| Crystal | Symmetry | System | Method | Remark | Result |
|---|---|---|---|---|---|
| Ni3CeO5 | #11 | - | ML-r2SCAN+U | - | volume 10.9 Å³ per atom |
| Ba4CaTe2S3 | #4 | - | ML-r2SCAN+rVV10 shifted to the HSE06 gap | - | onset of direct absorption at 1 per μm 2.86 eV |
| YTl3VGeO7 | #173 | T = 300 K | ML-DFT (r2SCAN) | - | isochoric heat capacity 1.93 MJ/(m³ K) |
| Cu2WO4 | P-1 | N on O's site | ML-r2SCAN with HSE06 band edges | further charges may be stable | transition level below conduction band (0/-1) 1.78 eV |